# A fitted model's guesses

K2Ge(OH)6 in R-3 / ML-r²SCAN shifted to the HSE06 gap / no(589 nm) 1.58
RbCoCdBr₆ in P312 / ML-r²SCAN+rVV10 shifted to the HSE06 gap / no(589 nm) 2.04